# Values estimated by a neural network (not simulated directly)

ML-HSE run on KEuNbSn2H2Br14 (P1) finished: predicted electronic band gap = 1.51 eV
ML-HSE run on gallium ruthenium oxide Ga3RuO7 (Cmc21) finished: predicted electronic band gap = 2.29 eV
ML-HSE run on yttrium aluminum oxide Y6Al3O (Cmc21) finished: predicted electronic band gap = 0.00 eV
ML-HSE run on RbLiReCl6 (P-31c) finished: predicted electronic band gap = 3.16 eV
ML-HSE run on barium hafnium strontium sulfide Ba2HfSrS6 (Fm-3m) finished: predicted electronic band gap = 0.57 eV
ML-HSE run on ZrTiAl3GaO10 (Amm2) finished: predicted electronic band gap = 4.56 eV
ML-HSEsol run on As11GaSn4Te16 (Cm) finished: predicted electronic band gap = 0.20 eV
ML-HSE run on C5H9N2O8Y (C2221) finished: predicted electronic band gap = 6.45 eV
ML-HSE run on scandium zirconium arsenide ScZr2As (Cm) finished: predicted electronic band gap = 0.00 eV
ML-HSE run on NaGaAs2O7 (P21/c) finished: predicted electronic band gap = 4.88 eV
ML-GW (G0W0@r2SCAN) run on tin titanium telluride Sn3TiTe5 (Pc) finished: predicted electronic band gap = 0.56 eV
ML-HSE run on LiFeSb2O7 (Pc) finished: predicted electronic band gap = 3.39 eV
ML-DD-RSH-CAM with spin-orbit coupling run on potassium lead uranium selenide K2PbUSe4 (P2/m) finished: predicted electronic band gap = 2.28 eV
ML-HSE run on SrEuGe8W2N16 (P212121) finished: predicted electronic band gap = 1.61 eV
ML-HSE run on Ag2ZnSnOS3 (Cm) finished: predicted electronic band gap = 1.12 eV
ML-HSE run on H3AlF6 (P-4) finished: predicted electronic band gap = 10.32 eV